Rough figures, taken from calculations and perturbed at random

With approximate HSE06, we obtain for Bi substituting for Si next to substitutional Pt on the Si sublattice in silicon (remark: Bi_Si–Pt_Si(-1) has rearranged away from the named sites) a binding energy at E_F = the conduction band's bottom of 0.82 eV.
Calculations on the nearest-neighbour pair of the S-on-O substitution and a single Ga vacancy in β-Ga2O3 with approximate HSE06 (remark: S_O–v_Ga can rearrange into a lower defect) yield a ε(-1/-3) − E_V of 2.5 eV.
Calculations on F substituting for O next to a La atom occupying an Al site in alpha-Al2O3 [R-3c] with approximate HSE06 (remark: the host may rearrange around F_O–La_Al(+3)) yield a +3/+2 level below the conduction band minimum of 7.84 eV.
Calculations on the Mg_Si-S_O complex in α-quartz SiO2 [P3221] with approximate HSE06 yield a E(+2/0) − E_VBM of 2.67 eV.
Calculations on Ca on Hf's site next to interstitial H in monoclinic HfO2 with approximate HSE06 yield a fixed-charge binding energy for Ca_Hf(-2) + H_i(-1) → Ca_Hf–H_i(-3) of -0.52 eV.
With approximate HSE06, we obtain for a gallium atom occupying a hafnium site next to scandium substituting for hafnium in Hf0.5Zr0.5O2 in hafnia's polar orthorhombic form, with Hf and Zr in alternate (001) planes (remark: the host may rearrange around Ga_Hf–Sc_Hf(+1); a lower state of Ga_Hf–Sc_Hf(+1) may be missing; the host may rearrange around Ga_Hf–Sc_Hf(0)) a transition level above valence band (+1/0) of 0.86 eV.
With approximate HSE06, we obtain for a nearest-neighbor pair of a Sc_Al substitution and substitutional B on the Al sublattice in wurtzite AlN [P63mc] a ε(0/-1) above the valence band maximum of 5 eV.
Calculations on a complex of Sr at a Zr site and Ta on the Zr site in monoclinic ZrO2 [P21/c] with approximate HSE06 yield a binding energy (positive if they attract) (Sr_Zr(-2) + Ta_Zr(0) → Sr_Zr–Ta_Zr(-2)) of 0.21 eV.
Calculations on C on N's site next to C on Si's site in beta-Si3N4 [P63/m] with approximate HSE06 yield a complex binding energy for total charge -1 of 0.58 eV.